Surrogate-model predictions

| crystal | theory | remark | result |
|---|---|---|---|
| SiSe2(100) (Ibam)/Mg2GeO4(111) (Fd-3m) stack | surrogate r²SCAN+rVV10 | - | interface separation energy 0.5 J/m² |
| Ru(10-10) (P6_3/mmc)/CaMg2N2(10-11) (P-3m1) stack | surrogate r²SCAN+rVV10 | this method failed a lab check: work of separation | interface separation energy 1.86 J/m² |
| ZrRu(100) (Pm-3m)/TiCoSb(110) (F-43m) stack | surrogate r²SCAN+rVV10 | this method failed a lab check: work of separation | interface separation energy 3.58 J/m² |
| CuAu3(110) (Pm-3m)/Ca(110) (Fm-3m) stack | surrogate r²SCAN+rVV10 | - | interface separation energy 3.45 J/m² |
| NbIr3(111) (Pm-3m)/RuAl(100) (Pm-3m) stack | surrogate r²SCAN+rVV10 | - | interface separation energy 5.17 J/m² |
| Ti(10-10) (P6_3/mmc)/CuAl2(211) (I4/mcm) stack | surrogate r²SCAN+rVV10 | - | interface separation energy 3.73 J/m² |
| BaSiO3(001) (P2_12_12_1)/KNbO3(100) (Amm2) stack | surrogate r²SCAN+rVV10 | - | interface separation energy 0.64 J/m² |
| V(100) (Im-3m)/Y2C3(100) (I-43d) stack | surrogate r²SCAN+rVV10 | - | interface separation energy 3.3 J/m² |
| CoSi(111) (P2_13)/LaZn5(0001) (P6/mmm) stack | surrogate r²SCAN+rVV10 | - | interface separation energy 3.43 J/m² |
| HfW2(100) (Fd-3m)/ScAl3(100) (Pm-3m) stack | surrogate r²SCAN+rVV10 | - | interface separation energy 4.11 J/m² |
| Ti2N(111) (P4_2/mnm)/KN3(100) (I4/mcm) stack | surrogate r²SCAN+rVV10 | this method failed a lab check: work of separation | interface separation energy 1.07 J/m² |
| Ta2N(10-10) (P-31m)/MoS2(0001) (R3m) stack | surrogate r²SCAN+rVV10 | this method failed a lab check: work of separation | interface separation energy 1.36 J/m² |
| Ta2GaC(0001) (P6_3/mmc)/SnS2(0001) (P-3m1) stack | surrogate r²SCAN+rVV10 | this method failed a lab check: work of separation | interface separation energy 3.98 J/m² |
| Pm-3m NbIr3(100) on R-3m KBiS2(11-20) | surrogate r²SCAN+rVV10 | this method failed a lab check: work of separation | interface separation energy 2.26 J/m² |
| Ta2Se(001) (P4/nmm)/Zr(10-10) (P6_3/mmc) stack | surrogate r²SCAN+rVV10 | - | interface separation energy 1.9 J/m² |
| I4/mmm TiAl3(001) on Fm-3m Cs2PbCl6(100) | surrogate r²SCAN+rVV10 | this method failed a lab check: work of separation | interface separation energy 0.48 J/m² |
| In(101) on YAlO3(001) (orthorhombic perovskite structure) | surrogate r²SCAN+rVV10 | this method failed a lab check: a work of adhesion's change between two substrates | work of interfacial separation per unit area 0.77 J/m² |
| Nb21S8(100) (I4/m)/SrSn(010) (Cmcm) stack | surrogate r²SCAN+rVV10 | - | interface separation energy 1.29 J/m² |
| P63/mmc Os(0001) on P21/m PbTi3O7(001) | surrogate r²SCAN+rVV10 | this method failed a lab check: work of separation | interface separation energy 1.67 J/m² |
| AuSn(0001) (P6_3/mmc)/Ta2Ni(211) (I4/mcm) stack | surrogate r²SCAN+rVV10 | - | interface separation energy 3.46 J/m² |
| NbGa3(001) (I4/mmm)/NdPt2(110) (Fd-3m) stack | surrogate r²SCAN+rVV10 | - | interface separation energy 3.13 J/m² |
| Ni(110) (Fm-3m)/TaRuSb(110) (F-43m) stack | surrogate r²SCAN+rVV10 | this method failed a lab check: work of separation | interface separation energy 4.13 J/m² |
| NbSe2(0001) (P6_3/mmc)/YTaO4(010) (P2/c) stack | surrogate r²SCAN+rVV10 | this method failed a lab check: work of separation | interface separation energy 0.3 J/m² |
| Mo3Ga(110) (Pm-3n)/SiO2(10-11) (P3_221) stack | surrogate r²SCAN+rVV10 | this method failed a lab check: work of separation | interface separation energy 3.14 J/m² |